These calculated values have been blurred a little, so none is exact

formula	system	functional	result
4H-silicon carbide	oxygen–boron defect pair (O_{C}–B_{C})	approximate hybrid DFT (HSE06)	binding energy ((B_{C}-O_{C})⁰ from B_{C}⁻¹ + O_{C}⁺¹, positive if bound) 0.54 eV
m-hafnium oxide	hydrogen–scandium defect pair (H_{i}–Sc_{Hf})	approximate hybrid DFT (HSE06)	binding energy ((Sc_{Hf}-H_{i})⁻² from Sc_{Hf}⁻¹ + H_{i}⁻¹, positive if bound) -0.12 eV